The numbers that follow are not calculations or measurements: all are machine-learned estimates of what the specified method would give. Some random noise has been added.

Note on an iron interstitial paired with phosphorus replacing oxygen in θ-Al2O3 (C2/m, no. 12): E_bind for neutral pair from neutral constituents (energy cost of separating the pair) with ML-hybrid DFT (HSE06) is about 4.5 eV.
Using ML-hybrid DFT (HSE06), we find that the binding energy of the complex (neutral defects, energy cost of separating the pair) for V_Ga–Ni_Ga in zincblende GaAs (#216) is 0.3 eV.
ML-hybrid DFT (HSE06) predicts the binding energy (positive if they attract) (between neutral defects) for the Si_Ga–Pd_i pair in GaAs (gallium arsenide) to be about 0.44 eV.
For the complex binding energy (sum of the two neutral formation energies minus that of the neutral pair) for boron on the Mo sublattice next to the Se_S substitutional defect in ML MoS$_{2}$, the ML-hybrid DFT (HSE06) value is 0.4 eV.
The ML-hybrid DFT (HSE06) value of the pair binding energy (energy cost of separating the pair) for neutral pair from neutral constituents for a pair made of an interstitial nickel atom and an interstitial palladium atom (Ni(i)–Pd(i)) in theta-alumina is 1.6 eV.
Next is the Hf interstitial adjacent to the Cr interstitial in zinc blende indium phosphide, where ML-hybrid DFT (HSE06) puts the pair binding energy (positive = bound) for neutral pair from neutral constituents at about 1.13 eV.
As for interstitial Cu next to interstitial H in zinc-blende AlAs (F-43m), the binding energy (neutral pair from neutral constituents, positive if bound) with ML-hybrid DFT (HSE06) comes out at 1.01 eV.
If ML-hybrid DFT (HSE06) is used for interstitial Li neighboring interstitial Co in c-BN, the resulting binding energy (positive if they attract) (between neutral defects) is 2.3 eV.
The ML-hybrid DFT (HSE06) E_bind for neutral pair from neutral constituents (energy released on pairing) for a Na interstitial paired with a vanadium interstitial in cuprite Cu2O is 1.61 eV.
Checked the ML-hybrid DFT (HSE06) complex binding energy (neutral defects, positive if bound) for the S$_{\mathrm{i}}$-Ca$_{\mathrm{La}}$ associate in rhombohedral lanthanum aluminum oxide (R-3c, No. 167) and got about 1.0 eV.
The ML-hybrid DFT (HSE06) value of the association energy (neutral pair from neutral constituents, positive = bound) for the O interstitial next to a Te vacancy in zinc telluride (ZnTe) (F-43m) is 4.1 eV.
In ML-hybrid DFT (HSE06), the E_b (energy released on pairing) for neutral pair from neutral constituents associated with F on O's site next to Ru on Al's site in theta-Al2O3 (C2/m) is 0.6 eV.
With the ML-hybrid DFT (HSE06) functional, the binding energy (positive if they attract) (between neutral defects) for a chromium–titanium defect pair (Cr_i–Ti_i) in alpha-Al2O3 works out to 0.5 eV.
Note on a pair made of a substitutional nitrogen impurity at the oxygen site and a substitutional chlorine impurity at the oxygen site in cassiterite (tin(IV) oxide): binding energy (positive if they attract) (between neutral defects) with ML-hybrid DFT (HSE06) is 2.98 eV.
If you need the binding energy (positive if they attract) (between neutral defects) for C on Te's site next to Ni on Zn's site in ZnTe (F-43m), ML-hybrid DFT (HSE06) gives 1.5 eV.
The binding energy of the complex for neutral pair from neutral constituents (positive means attraction) obtained with ML-hybrid DFT (HSE06) for a defect pair of O at an interstitial site and C substituting for Se (O(i)–C(Se)) in 2H-tungsten diselenide is about 2.0 eV.
ML-hybrid DFT (HSE06) | As on Se's site next to interstitial C in zinc-blende ZnSe (F-43m) | binding energy E_b (positive = bound) for neutral defects | about 2.1 eV
Estimated binding energy (positive if they attract) (between neutral defects) for a pair made of Al-site W and Al-site Sc in 2H-aluminium nitride (ML-hybrid DFT (HSE06)): 1.4 eV.
